Predictions of a model fitted to DFT (not calculations):

Ta3V/a-HfO2 interface by ML-r²SCAN (remark: a learned potential made the glass; this method failed a lab check) → gate electrode EWF 3.74 eV
crystalline Zr3Nb on amorphous HfO2 by ML-r²SCAN (remark: a learned potential made the glass; this method failed a lab check) → gate electrode EWF 3.59 eV
largely disordered CaCr/a-ZrO2 interface by ML-r²SCAN (remark: a learned potential made the glass; this method failed a lab check) → gate electrode EWF 3.52 eV
CoAl/a-SiO2 interface by ML-r²SCAN (remark: a learned potential made the glass; this method failed a lab check) → gate electrode EWF 4.05 eV
crystalline MoNi/a-Al2O3 interface by ML-r²SCAN (remark: a learned potential made the glass; this method failed a lab check) → gate electrode EWF 4.44 eV
GaSr/a-HfO2 interface by ML-r²SCAN (remark: a learned potential made the glass; this method failed a lab check) → gate electrode EWF 3.24 eV
Ti3Co/a-ZrO2 interface by ML-r²SCAN (remark: a learned potential made the glass; this method failed a lab check) → gate electrode EWF 3.74 eV
Cu3Ga/a-Al2O3 interface, interfacial oxygen 4.5 nm⁻² by ML-r²SCAN (remark: a learned potential made the glass; this method failed a lab check) → gate electrode EWF 5.26 eV
MoNb/a-Al2O3 interface by ML-r²SCAN (remark: a learned potential made the glass; this method failed a lab check) → gate electrode EWF 3.91 eV
largely disordered Tl3Pd/a-Al2O3 interface by ML-r²SCAN (remark: a learned potential made the glass; this method failed a lab check) → gate electrode EWF 3.87 eV
crystalline NiRu/a-ZrO2 interface by ML-r²SCAN (remark: a learned potential made the glass; this method failed a lab check) → gate electrode EWF 4.53 eV
crystalline MoN/a-HfO2 interface by ML-r²SCAN (remark: a learned potential made the glass; this method failed a lab check) → gate electrode EWF 4.12 eV